| formula | symmetry | method | formation energy [eV/atom] |
|---|---|---|---|
| Nb5V2Mo5 | C2/m, no. 12 | ML-r2SCAN meta-GGA | -0.06 |
| Nd2TlS2BrO8 | P1, no. 1 | ML-r2SCAN+rVV10 | -2.32 |
| CoPdAs4 | P21/c, no. 14 | ML-r2SCAN meta-GGA | -0.26 |
| Ti6Mn18Fe4Co5Au15 | Cmmm, no. 65 | ML-r2SCAN meta-GGA | -0.25 |
| TlBaBiWO6 | R3, no. 146 | ML-r2SCAN meta-GGA | -2.06 |
| Nb4ReN2 | I4/mmm, no. 139 | ML-r2SCAN meta-GGA | -0.85 |
| GaSbO2 | P63/mmc, no. 194 | ML-r2SCAN meta-GGA | -1.41 |
| NaBaNb2O6 | P4/mmm, no. 123 | ML-r2SCAN meta-GGA | -2.98 |
| La3Gd5O12 | Fdd2 | ML-HSE06 hybrid DFT | -3.55 |
| Sr2BiYO6 | P21/c, no. 14 | ML-r2SCAN meta-GGA | -2.67 |
| NdErAl2N4 | R32 | ML-r2SCAN meta-GGA | -1.58 |
| Ta2SnBi4Te10 | P31m, no. 157 | ML-r2SCAN+rVV10 | -0.24 |